Ag$_5$(NbO$_4$)Se (space group P1)
functional: ML-r2SCAN
isochoric specific heat at 298 K: 0.310 J/(g K)

BaNaO$_2$ (space group C2/m)
functional: ML-r2SCAN
isochoric specific heat at 298 K: 0.465 J/(g K)

ZrFeAgAu (space group F$\bar{4}$3m)
functional: ML-r2SCAN
isochoric specific heat at 298 K: 0.214 J/(g K)

Sb$_6$RuBr$_9$O$_{10}$ (space group P2$_1$/c)
functional: ML-r²SCAN+rVV10
isochoric specific heat at 298 K: 0.323 J/(g K)

ScGeSe (space group P4/nmm)
functional: ML-r2SCAN
isochoric specific heat at 298 K: 0.361 J/(g K)

PdF2 (space group Pa-3)
functional: ML-r2SCAN
isochoric specific heat at 298 K: 0.456 J/(g K)

TaSiHgO5 (space group Pmm2)
functional: ML-r2SCAN
isochoric specific heat at 298 K: 0.294 J/(g K)

Cu2MgSiTe2Se2 (space group P-42m, tetragonal)
functional: ML-r2SCAN
isochoric specific heat at 298 K: 0.315 J/(g K)

Zr$_2$GeC (space group P$\bar{1}$)
functional: ML-r2SCAN
isochoric specific heat at 298 K: 0.315 J/(g K)

BaSr2BeAsS6 (space group P21/c)
functional: ML-r²SCAN+rVV10
isochoric specific heat at 298 K: 0.420 J/(g K)

Sn$_3$O$_4$ (space group Cmmm)
functional: ML-r²SCAN+U
isochoric specific heat at 298 K: 0.340 J/(g K)

Hf$_4$Zr$_2$PdSe$_8$ (space group C2/m)
functional: ML-r2SCAN
isochoric specific heat at 298 K: 0.220 J/(g K)

Sc2ZrO4S (space group Pbcm)
functional: ML-r2SCAN
isochoric specific heat at 298 K: 0.567 J/(g K)

Bi4CdTe7 (space group P-3m1)
functional: ML-r2SCAN
isochoric specific heat at 298 K: 0.160 J/(g K)

Au$_2$ZnS$_3$ (space group Cc)
functional: ML-r²SCAN+rVV10
isochoric specific heat at 298 K: 0.247 J/(g K)

CuCo4ScSe8 (space group P-1)
functional: ML-r2SCAN
isochoric specific heat at 298 K: 0.334 J/(g K)

Ra$_2$GaNbO$_6$ (space group Fm$\bar{3}$m)
functional: ML-r2SCAN
isochoric specific heat at 298 K: 0.294 J/(g K)

Cu$_6$ZnSn (space group P$\bar{6}$m2)
functional: ML-r2SCAN
isochoric specific heat at 298 K: 0.337 J/(g K)

Be$_4$Se$_3$S (space group P$\bar{4}$3m)
functional: ML-r2SCAN
isochoric specific heat at 298 K: 0.510 J/(g K)

Ga4N3As (space group P-43m)
functional: ML-r²SCAN+rVV10
isochoric specific heat at 298 K: 0.393 J/(g K)

CsCa3TaSe2O10 (space group P21/m)
functional: ML-r²SCAN+rVV10
isochoric specific heat at 298 K: 0.446 J/(g K)

CsPO$_2$ (space group Pbcm)
functional: ML-r2SCAN
isochoric specific heat at 298 K: 0.392 J/(g K)

In$_2$AgPd$_3$Pt$_2$ (space group Fm$\bar{3}$m)
functional: ML-r2SCAN
isochoric specific heat at 298 K: 0.185 J/(g K)

MgS2O7 (space group P-1)
functional: ML-r2SCAN
isochoric specific heat at 298 K: 0.776 J/(g K)

SrMnCoO$_6$ (space group P312)
functional: ML-r2SCAN
isochoric specific heat at 298 K: 0.543 J/(g K)

Ba7B4S13 (space group C2/c)
functional: ML-r²SCAN+rVV10
isochoric specific heat at 298 K: 0.365 J/(g K)

Ca$_2$HfO$_2$S$_2$ (space group I4/mmm)
functional: ML-r2SCAN
isochoric specific heat at 298 K: 0.428 J/(g K)

double perovskite La$_2$CoRuO$_6$
functional: ML-r²SCAN+U
isochoric specific heat at 298 K: 0.382 J/(g K)

SrMoSbO$_6$ (space group P$\bar{3}$1c)
functional: ML-r²SCAN+U
isochoric specific heat at 298 K: 0.430 J/(g K)

MgAl$_2$Se$_4$ (space group I$\bar{4}$2m)
functional: ML-r²SCAN+rVV10
isochoric specific heat at 298 K: 0.400 J/(g K)

KNaBi4V2O12 (space group P1)
functional: ML-r2SCAN
isochoric specific heat at 298 K: 0.337 J/(g K)

SrMn(CO$_3$)F$_2$ (space group P6$_3$/m)
functional: ML-r²SCAN+U
isochoric specific heat at 298 K: 0.612 J/(g K)